{"formula": "AlZn8", "sg": "I4/mmm", "xc": "ML-r²SCAN", "predicted band gap E_g [eV]": 0.00}
{"formula": "Ti9C7", "sg": "P-1", "case": "(1-20) surface", "xc": "ML-r²SCAN", "workfunction [eV]": 3.88}
{"formula": "Hg2In2ClF", "sg": "Pmc21", "xc": "ML-r2SCAN+rVV10", "predicted band gap E_g [eV]": 0.00}
{"formula": "PbTixGe1−xO3 (x = 0.25)/KTaO3 heterojunction on PrScO3(001)", "xc": "an ML model of a dielectric-dependent hybrid + spin-orbit coupling", "remark": "this method failed a lab check", "valence band offset E_v(PbTi0.25Ge0.75O3) − E_v(KTaO3) [eV]": 0.85}